Output of a DFT surrogate for materials that may not exist.

hexagonal Cd(10-10) on tetragonal ZnSnAs2(100) by ML-r²SCAN+rVV10 with HSE06 band edges (remark: this method failed a lab check) => n-type Schottky barrier 0.25 eV
Pm-3m MgAu(110) on Fd-3m C(100), fit 2 by ML-r²SCAN+rVV10 with HSE06 band edges (remark: this method failed a lab check) => n-type Schottky barrier 4.42 eV
rhombohedral PdCoO2(01-12) on hexagonal BeO(0001)A by ML-r²SCAN+rVV10 with HSE06 band edges (remark: this method failed a lab check) => n-type Schottky barrier 5.58 eV
trigonal Sb2Te(0001) on antifluorite Na2Te(111) by ML-r²SCAN+rVV10 with HSE06 band edges (remark: this method failed a lab check) => n-type Schottky barrier 2.13 eV
I-4 Zr3Te(100) on P21/c Ba2Bi2O5(011) by ML-r²SCAN+rVV10 with HSE06 band edges (remark: this method failed a lab check) => n-type Schottky barrier 0.21 eV
orthorhombic ScSi(010) on cubic CuI(110) by ML-r²SCAN+rVV10 with HSE06 band edges (remark: this method failed a lab check) => n-type Schottky barrier 1.30 eV
orthorhombic BaPd(010) on rhombohedral Sb2Te3(0001), fit 2 by ML-r²SCAN+rVV10 with HSE06 band edges (remark: this method failed a lab check) => n-type Schottky barrier -0.29 eV
monoclinic TaAs2(20-1) on cubic GaAs(110) by ML-r²SCAN+rVV10 with HSE06 band edges (remark: this method failed a lab check) => n-type Schottky barrier 0.63 eV